Formula & Space group & Case & Theory & Remark & Result \\
\hline
Nb-Si-Ta-Pb-O glass (cation ratio Nb:Si:Ta:Pb = 36:32:27:5) & - & - & ML-r2SCAN+rVV10 & a learned potential made the glass & Young's modulus 65 GPa \\
IrFe$_3$Al$_2$ & R-3m, rhombohedral & - & ML-r2SCAN & - & bulk modulus 164 GPa \\
crystalline HfZrN$_2$ gate on amorphous ZrO$_2$ & - & - & ML-r2SCAN & a learned potential made the glass; this method failed a lab check & effective work function 3.63 eV \\
Mg5Se3S2 & Immm & - & ML-r2SCAN+rVV10 & - & formation energy -1.55 eV per atom \\
TiN(001) on GaN(10−10) (wurtzite structure) & - & - & ML-r2SCAN+rVV10 with HSE06 band edges & - & electron barrier 0.82 eV \\
(Zr$_{0.63}$Si$_{0.37}$)O$_2$ glass & - & - & ML-r2SCAN+rVV10 & a learned potential made the glass & Young's modulus 104 GPa \\
AgInTeSe & I212121 & - & ML-vdW-DF-cx & - & estimated band gap 0.00 eV \\
tetragonal Nd$_2$O$_2$Te(103) on top of cubic MgPd(100), fit 2 & - & - & ML-r2SCAN+rVV10 & this method failed a lab check & work of separation 1.53 J/m² \\
Rh$_7$Sn$_7$Ni$_8$Al$_6$Ti$_7$ & P-3m1, trigonal & - & ML-HSE06 & - & estimated band gap 0.00 eV \\
AuPd$_2$Mg$_3$Y$_3$ & P-62m, hexagonal & (30-31) slab & ML-r2SCAN & - & surface energy 1.12 J/m² \\
TiO$_2$ & I4$_1$/amd, tetragonal & lithium interstitial & ML-HSE06 & further charges may be stable & transition level above valence band (+1/0) 3.68 eV \\
Mo$_2$Zn$_6$Al$_3$Sc$_3$O$_{21}$ & C2/m, monoclinic & missing oxygen atom & ML-DD-RSH-CAM & further charges may be stable & transition level above valence band (+1/0) 4.30 eV \\
Sn$_2$BeMgAs$_4$ & I-4, tetragonal & lithium dopant on a beryllium site, in the growth limit that most favours this defect & ML-r2SCAN+rVV10 with HSE06 band edges & further charges may be stable & formation energy with Fermi level in mid gap 0.38 eV \\
hcp Mo & - & dilute Pd solute & ML-r2SCAN & - & heat of solution from its element 0.55 eV \\
In$_{0.875}$Ga$_{0.125}$As–InP$_{0.6875}$Sb$_{0.3125}$ heterointerface, (001) orientation, at the in-plane lattice constant of InP & - & - & ML-HSE06 + spin-orbit coupling & this method failed a lab check & electron barrier from the first layer into the second 0.40 eV \\
Ti2V6C3N & P-3m1 & (01-12) surface & ML-r2SCAN & - & surface energy 2.45 J/m² \\
amorphous Si68Sr17Ti9La6 oxynitride with 23% N & - & - & ML-r2SCAN & a learned potential made the glass & formation energy -2.60 eV/atom \\
La$_4$In$_8$Si$_8$Ir$_3$ & P2$_1$/c, monoclinic & (100) slab & ML-r2SCAN & - & work function 4.07 eV \\
amorphous Si57Sr39Ti4 oxynitride with 27% N & - & - & ML-r2SCAN & a learned potential made the glass & formation energy -2.58 eV/atom \\
SnSi2O5 & C2 & O vacancy, in the growth that favours it most & ML-r2SCAN with HSE06 band edges & further charges may be stable & formation energy with Fermi level in mid gap 2.30 eV \\
single-layer α-In$_2$Se$_3$ (tetrahedral In down) contacted by TiN(100) & - & - & ML-r2SCAN+rVV10 with HSE06 band edges & this method failed a lab check & electron barrier -0.11 eV \\
Ir$_2$Si on top of InAs(110) & - & - & ML-r2SCAN & - & interface energy 1.06 J/m² \\
AuPt$_2$Sn$_5$ & I4/mcm, tetragonal & - & ML-r2SCAN & - & plasma frequency 4.57 eV \\
Sn$_5$La$_8$Te & I-4, tetragonal & - & ML-r2SCAN & - & plasma frequency 1.26 eV \\
ScGeBO5 & P212121 & - & ML-HSE06 & - & estimated band gap 6.07 eV \\
CuCo$_2$Ge$_2$ & P2/m, monoclinic & - & ML-r2SCAN & - & plasma frequency 3.84 eV \\
Er$_2$OS$_2$ & Pnma, orthorhombic & (010) slab & ML-r2SCAN+U & - & surface energy 0.90 J/m² \\
Si$_{34.3}$Sr$_{1.1}$O$_{54.3}$N$_{10.3}$ glass & - & - & ML-r2SCAN & a learned potential made the glass & formation energy -2.56 eV/atom \\
Tl$_2$MgB$_4$O$_{10}$ & P-1, triclinic & (010) slab, from the bulk band edges & ML-HSE06 & - & ionization energy 7.96 eV \\
MgAuCa & Pnma, orthorhombic & neutral missing magnesium atom, under magnesium-rich conditions & ML-r2SCAN & - & formation energy 1.32 eV \\
Cs$_2$PoBr$_4$Cl$_2$ & I4/mmm, tetragonal & - & ML-r2SCAN+rVV10 & - & electron effective mass 0.52 electron masses \\
Ca$_2$N on top of ZnO(000-1) & - & - & ML-r2SCAN & - & interface energy -2.36 J/m² \\